Neural-network predictions for real and hypothetical materials (not calculations).

When monoclinic LaTbGaAlO6 (space group #4) is calculated with ML-hybrid DFT (HSE06), the static dielectric constant κ is 20.6.
We ran ML-r2SCAN+rVV10 on the (20-25) surface of Cu4GeP10 (space group R3m) (from the bulk band edges) and found that its ionization potential (IP) is 5.23 eV.
We ran ML-DFT (r2SCAN) on BaCeO3 (space group Imma) (remark: without LO-TO splitting) and found that its top zone-centre optical mode is 652 cm^-1.
We ran ML-DFT (r2SCAN) on Cs2Al2O(OH)6 (space group Aea2) and found that its shear modulus G is 12.4 GPa.
When a dilute Si solute in Sn (space group Fd-3m) is calculated with ML-DFT (r2SCAN), the E_sol relative to the pure solute element is 0.75 eV.
When the neutral beryllium vacancy (V_Be) in cubic BeNiSb (space group #216) (Be-rich growth conditions) is calculated with ML-DFT (r2SCAN), the formation energy E_f is 0.50 eV.
We ran ML-r2SCAN with HSE06 band edges on a Sr contact to AlN(10-10) (remark: this method failed a lab check) and found that its ΦBn is 2.54 eV.
When monoclinic NaAlSeS (space group #9) (at 300 kelvin) is calculated with ML-DFT (r2SCAN), the kL (no isotope scattering) is 1.57 W/(m K).
When C2/m NbAs2(20-1) on Cmc21 WP2(010) is calculated with ML-r2SCAN+rVV10 (remark: this method failed a lab check), the work of interfacial separation is 1.50 J m⁻².
We ran ML-r2SCAN+rVV10 on amorphous 28.6In2O3–57.1SnO2–14.3Al2O3 (mol%) (remark: a learned potential made the glass) and found that its Young's modulus (Y) is 123 GPa.
When CaLaCrTiO6 (space group Cm) is calculated with ML-HSE06 with spin-orbit coupling where it matters, over all directions, the me* is 1.09 m0.
When a (100) slab of tetragonal BaAu2Sn4 (space group #136) is calculated with ML-DFT (r2SCAN), the E_surf is 0.52 J m⁻².
We ran ML-r2SCAN+rVV10 with HSE06 band edges on the M-LiTa3O8(110)/cubic BaSe(100) interface and found that its Ev(LiTa3O8) - Ev(BaSe) is -3.27 eV.
We ran ML-r2SCAN+rVV10 with HSE06 band edges on La vacancy in SrLaAgTe2S (space group Cmcm) (remark: further charges may be stable) and found that its (+/0) defect level above the top of the valence band is 0.50 eV.
We ran ML-DFT (r2SCAN) on rhombohedral CaLaMnSnGe (space group #160) and found that its shear modulus G is 34.5 GPa.
When monoclinic dibarium ferrite (space group #15) (at 300 kelvin) is calculated with ML-r2SCAN+U, the kL (no isotope scattering) is 1.59 W/(m K).